Surrogate-model predictions for known or invented materials

When the B-terminated Mo2B (001)/In (101) interface is calculated with ML-r2SCAN+rVV10 (remark: this method failed a lab check), the contact angle is 0 degrees.

We ran ML-r2SCAN+rVV10 on the B-terminated VB2 (0001)/Ti (0001) interface (remark: this method failed a lab check) and found that its contact angle is 0 degrees.